Neural-network predictions for materials that may not exist (not simulated directly):

Within ML-DFT-r2SCAN, ScGaCO (space group P6$_{3}$mc) is found to have an electron Fröhlich coupling constant of 1.0.
Within ML-DFT-r2SCAN, Nd3TeMoClO10 (space group Pc) is found to have an electron Fröhlich coupling constant of 5.
Within ML-r²SCAN+U, AlRuO4 (space group C2/m) is found to have an electron Fröhlich coupling constant of 1.4.
SrS$_{4}$O$_{13}$ (space group C2/c) was studied in ML-DFT-r2SCAN, where its electron Fröhlich coupling constant equals 4.
In$_{2}$Te$_{2}$Se (space group Imm2) was studied in ML-r²SCAN+rVV10 and r²SCAN, where its electron Fröhlich coupling constant equals 0.5.
Within ML-DFT-r2SCAN, Ba2LuInS5 (space group Cmc21) is found to have an electron Fröhlich coupling constant of 1.5.
Within ML-DFT-r2SCAN, LiAlSiO4 (space group Pnma) is found to have an electron Fröhlich coupling constant of 2.0.
Sr$_{2}$Ti$_{7}$O$_{16}$ (space group R$\bar{3}$) was studied in ML-DFT-r2SCAN, where its electron Fröhlich coupling constant equals 5.
Within ML-r²SCAN+rVV10 and r²SCAN, AlAsS$_{3}$ (space group Pnma) is found to have an electron Fröhlich coupling constant of 1.1.
Within ML-DFT-r2SCAN, Ca$_{2}$Ge$_{7}$O$_{16}$ (space group P$\bar{4}$b2) is found to have an electron Fröhlich coupling constant of 1.9.
Al$_{2}$Ge$_{3}$ (space group Pbcn) was studied in ML-DFT-r2SCAN, where its electron Fröhlich coupling constant equals 0.07.
Within ML-r²SCAN+rVV10 and r²SCAN, AsSb3Te6 (space group R3m) is found to have an electron Fröhlich coupling constant of 0.23.
Within ML-r²SCAN+rVV10 and r²SCAN, KDySnS4 (space group P21) is found to have an electron Fröhlich coupling constant of 2.3.
Within ML-DFT-r2SCAN, BaP$_{2}$ (space group P2$_{1}$/c) is found to have an electron Fröhlich coupling constant of 1.1.
Sr6Zr4Pd3PtPb2O24 (space group P-1) was studied in ML-DFT-r2SCAN, where its electron Fröhlich coupling constant equals 2.3.
Ga$_{3}$NbO$_{7}$ (space group C222$_{1}$) was studied in ML-DFT-r2SCAN, where its electron Fröhlich coupling constant equals 2.9.